Task: estimate the ML-DFT (r2SCAN) result for Fe$_{74}$P$_{15}$Si$_{11}$ metallic glass (remark: a learned potential made the glass).
Answer: mass per unit volume 6.92 g cm⁻³

Q: What does ML-r²SCAN+rVV10 give for a-Ag$_{29}$S$_{59}$Te$_{12}$ (remark: a learned potential made the glass)?
A: The mass per unit volume is 4.86 g cm⁻³.

Task: estimate the ML-r²SCAN+rVV10 result for a-As$_{25}$S$_{20}$Ta$_{55}$ (remark: a learned potential made the glass).
Answer: mass per unit volume 11.61 g cm⁻³

Q: What does ML-r²SCAN+rVV10 give for amorphous Fe71Ga29 oxide (remark: a learned potential made the glass)?
A: The mass per unit volume is 5.17 g cm⁻³.

Task: estimate the ML-r²SCAN+rVV10 result for amorphous Zn79Ga13Sn8 oxide (remark: a learned potential made the glass).
Answer: mass per unit volume 5.64 g cm⁻³

Task: estimate the ML-r²SCAN+rVV10 result for amorphous Ga oxynitride with 20% N (remark: a learned potential made the glass).
Answer: mass per unit volume 5.28 g cm⁻³

Task: estimate the ML-r²SCAN+rVV10 result for amorphous 45.7Al$_{2}$O$_{3}$-26.4HfO$_{2}$-18.6ZnO-9.3K$_{2}$O (mol%) (remark: a learned potential made the glass).
Answer: mass per unit volume 4.54 g cm⁻³

Task: estimate the ML-r²SCAN+rVV10 result for a-Sb$_{62}$Se$_{25}$S$_{8}$Nb$_{5}$ (remark: a learned potential made the glass).
Answer: mass per unit volume 5.58 g cm⁻³

Q: What does ML-r²SCAN+rVV10 give for a-Ge$_{6}$Se$_{36}$S$_{58}$ (remark: a learned potential made the glass)?
A: The mass per unit volume is 2.95 g cm⁻³.

Q: What does ML-DFT (r2SCAN) give for a-B$_{32}$Mo$_{37}$Ta$_{22}$Si$_{9}$ (remark: a learned potential made the glass)?
A: The mass per unit volume is 10.36 g cm⁻³.

Q: What does ML-r²SCAN+rVV10 give for amorphous Si29Ge7Te64 (remark: a learned potential made the glass)?
A: The mass per unit volume is 4.46 g cm⁻³.

Q: What does ML-r²SCAN+rVV10 give for amorphous Si37B33Na30 oxide (remark: a learned potential made the glass)?
A: The mass per unit volume is 2.20 g cm⁻³.

Q: What does ML-r²SCAN+rVV10 give for amorphous Hf51Te26Al16Ba7 oxide (remark: a learned potential made the glass)?
A: The mass per unit volume is 6.98 g cm⁻³.

Q: What does ML-r²SCAN+rVV10 give for a-As$_{3}$Se$_{75}$Te$_{22}$ (remark: a learned potential made the glass)?
A: The mass per unit volume is 4.65 g cm⁻³.

Q: What does ML-r²SCAN+rVV10 give for a-Zr$_{0.88}$Y$_{0.12}$O$_{0.833}$N$_{0.738}$ (remark: a learned potential made the glass)?
A: The mass per unit volume is 5.51 g cm⁻³.

Q: What does ML-r²SCAN+rVV10 give for amorphous Ge35Se38Si27 (remark: a learned potential made the glass)?
A: The mass per unit volume is 4.10 g cm⁻³.